According to ML-r2SCAN+rVV10, PtScY₅Se₁₀ [Fdd2] has a bulk modulus of 58 GPa.

According to ML-hybrid DFT (HSE06), Mg2BeRuI2Cl6 [P21/c] has an estimated band gap of 3.07 eV.

At the ML-DFT (r2SCAN) level, the interface between Lu₃Mo and amorphous alumina (remark: a learned potential made the glass; this method failed a lab check) shows a WF_eff of 3.38 eV.

At the ML-r2SCAN+rVV10 level, K2NpO2Cl4 [C2/m] shows an electron band mass of 11.3 m₀.

According to ML-r2SCAN+rVV10, the (0001) surface of CaSc3Mg2 [P-6m2] has a surface energy of 0.88 J/m^2.

At the ML model of the study of a defect (r2SCAN, against HSE06's band edges) level, the Co_Ga defect in Ga₂Ag₂TeO₃ [C2] (remark: further charges may be stable) shows a formation energy of the defect with the Fermi level at mid-gap, under growth conditions that favour it of 0.87 eV.

According to ML-r2SCAN+rVV10, TlCs₂HF₆ [I4/mmm] has an effective mass of holes of 4.0 m₀.

According to ML-hybrid DFT (HSE06), Zn₅Al₆TaLaO₁₈ [P2₁2₁2₁] has an electronic contribution to the dielectric constant of 3.53.

At the ML-hybrid DFT (HSE06) level, V₂LaCsO₇ [P6₃/mmc] shows an estimated band gap of 4.84 eV.

At the ML-r2SCAN+rVV10 level, AuAg₃SeS(210) [P2₁/m] shows a WF of 5.22 eV.

At the ML-r2SCAN with hybrid band edges level, a film of amorphous holmium tantalate on Ga₂AsP (remark: a learned potential made the glass; this method failed a lab check; 4f levels left out) shows a conduction-band offset ΔEc (barrier for electrons) of 1.27 eV.

At the ML-hybrid DFT (HSE06) level, V₂Zn₃Ra₃TeO₁₄ [P321] shows an estimated band gap of 4.57 eV.

According to ML-r2SCAN+rVV10, amorphous 62.6Nb₂O₅–26.1CaO–11.3Ta₂O₅ (mol%) (remark: a learned potential made the glass) has a tensile modulus of 70 GPa.

At the ML-DFT (r2SCAN) level, YSe on AlN(000-1) shows an interfacial energy of 1.26 J/m^2.

According to ML-r2SCAN+rVV10, InGaAl2Sb4 [I-4] has an effective mass of holes of 0.322 m₀.

At the ML-r2SCAN+rVV10 level, bilayer TiTaS4 (remark: this method failed a lab check) shows a separation work of 0.339 J/m^2.

At the ML-DFT (r2SCAN) level, VCoSi on SiGe(110) shows an interfacial energy of 1.65 J/m^2.

According to ML-DFT (r2SCAN), amorphous Fe88Al6Ni6 (remark: a learned potential made the glass) has an energy of formation of 0.07 eV/atom.

At the ML-r2SCAN+rVV10 with HSE06 band edges level, molybdenum diboride (101̄1) deposited on indium phosphide (110) (remark: this method failed a lab check) shows a barrier height ΦBn of 0.29 eV.

According to ML-r2SCAN+rVV10 with HSE06 band edges, platinum(100) deposited on ruthenium monosilicide (110) (remark: this method failed a lab check) has a barrier height ΦBn of 0.47 eV.

At the ML model of a dielectric-dependent hybrid+SOC level, β-Al0.5In0.25Ga1.25O3/β-Al0.5Ga1.5O3 on β-Al0.75Ga1.25O3(010) (remark: this method failed a lab check) shows a VBO (β-Al₀.₅In₀.₂₅Ga₁.₂₅O₃ relative to β-Al₀.₅Ga₁.₅O₃) of 0.07 eV.

According to ML-DFT (r2SCAN), Al4Cu2O7 [C2/m] has a total (electronic + ionic) dielectric constant of 9.2.

At the ML-DFT (r2SCAN) level, the interface between crystalline Zr₃MoC₄ and amorphous hafnium oxide (remark: a learned potential made the glass; this method failed a lab check) shows a WF_eff of 4.15 eV.

At the ML-DFT-PBEsol level, RuZrTm₂Y₂O₁₁ [P1̄] shows a ΔEf of -2.98 eV/atom.